Rough figures, taken from calculations and perturbed at random

4H-SiC, Si on the C site next to an extra, interstitial H atom by approximate HSE06 -> neutral binding energy 0.6 eV
zinc-blende InP, P at an In site next to Sn in place of one In atom by approximate HSE06 -> binding energy (positive if they attract) (Fermi level at the valence band's top) -0.6 eV
monoclinic ZrO2, nearest-neighbor pair of Ca substituting for Zr and Ca substituting for Zr by approximate HSE06 (remark: the host may rearrange around Ca_Zr–Ca_Zr(0); the host may rearrange around Ca_Zr(0)) -> complex binding energy for total charge 0 0.62 eV
o-HfO2 [Pca21], Ti on Hf's site next to interstitial H by approximate HSE06 -> stabilization energy of the pair in Ti_Hf(+1) + H_i(+1) → Ti_Hf–H_i(+2) 0.19 eV
beta-Si3N4, P substituting for Si and P occupying one Si site side by side by approximate HSE06 -> complex binding energy for total charge 0 1.87 eV
quartz-type GeO2, phosphorus atom occupying a germanium site paired with yttrium on the germanium site by approximate HSE06 (remark: Y_Ge can rearrange into a lower defect) -> binding energy (positive if they attract) (P_Ge(+1) + Y_Ge(-1) → P_Ge–Y_Ge(0)) 1.22 eV
β-Ga2O3, Cl_O-H_i complex by approximate HSE06 -> pair binding energy at total charge +2 -0.01 eV
zinc-blende GaP [F-43m], Cd atom occupying a Ga site paired with O replacing a P atom by approximate HSE06 -> neutral complex dissociation energy 2.76 eV
wurtzite AlN, C_N-S_N pair by approximate HSE06 -> binding energy, neutral complex from neutral partners 4.91 eV
cubic Y2O3, N occupying one O site next to a single N atom replacing O by approximate HSE06 -> binding energy (positive if they attract) (N_O(0) + N_O(+1) → N_O–N_O(+1)) 2.91 eV
diamond cubic Si [Fd-3m], Ge on Si's site next to N on Si's site by approximate HSE06 -> energy lowering upon pairing, Ge_Si(0) + N_Si(0) → Ge_Si–N_Si(0) 0.25 eV
zinc-blende SiGe, nearest-neighbour configuration of P at a site normally held by Si and the P_Si substitutional defect, an ordered alloy by approximate HSE06 (remark: P_Si–P_Si can rearrange into a lower defect; P_Si(+1) can rearrange into a lower defect) -> neutral-state association energy 0.22 eV
diamond-cubic Ge, As on Ge's site next to B on Ge's site by approximate HSE06 -> complex binding energy with E_F at the valence band's top -0.14 eV
Si2N2O [Cmc21], nearest-neighbour configuration of B at a site normally held by Si and the O monovacancy by approximate HSE06 -> binding energy at E_F = mid-gap 0.82 eV
hexagonal BN, first-neighbour pair formed by the H interstitial and a single Be atom replacing B by approximate HSE06 -> energy gain upon Be_B(-1) + H_i(+1) → Be_B–H_i(0) 2.26 eV
wurtzite GaN, interstitial N atom paired with Fe on the Ga sublattice at nearest-neighbour distance by approximate HSE06 -> binding energy (positive if they attract) (Fe_Ga(0) + N_i(0) → Fe_Ga–N_i(0)) 1.06 eV
zircon, ZrSiO4, Y on the Zr sublattice immediately neighbouring La on the Zr sublattice by approximate HSE06 -> binding energy (positive if they attract) (Fermi level at mid-gap) -0.27 eV
α-quartz SiO2 [P3221], nearest-neighbour configuration of Ge at a site normally held by Si and Sn occupying one Si site by approximate HSE06 -> E_B (neutral) -0.02 eV
bixbyite Sc2O3, complex of a N_O substitution and substitutional N on the O sublattice by approximate HSE06 (remark: the host may rearrange around N_O–N_O(+4)) -> equilibrium binding energy at the host's own trapped hole's level -1.6 eV
crystalline InGaZnO4, with Ga and Zn ordered in rows, Sn substituting for Ga with the Sn_In substitutional defect as its nearest neighbour by approximate HSE06 -> binding energy evaluated at mid-gap -0.21 eV
zinc-blende AlAs [F-43m], C_As-Si_Al complex by approximate HSE06 -> stabilization energy of the pair in C_As(-1) + Si_Al(+1) → C_As–Si_Al(0) -0.06 eV
corundum (Al2O3), nearest-neighbor pair of a hydrogen atom at an interstitial site and a Zr_Al substitution by approximate HSE06 -> neutral-state association energy 3.28 eV
rutile SnO2 [P42/mnm], first-neighbour pair formed by substitutional Nb on the Sn site and Zn at a site normally held by Sn by approximate HSE06 -> binding energy of the neutral pair 2.69 eV
HfZrO4 [Pc], La atom occupying a Zr site next to Ta on the Hf site, an ordered alloy by approximate HSE06 (remark: the host may rearrange around La_Zr–Ta_Hf(+2); the host may rearrange around La_Zr(+1)) -> fixed-charge binding energy (q = +2) 0.03 eV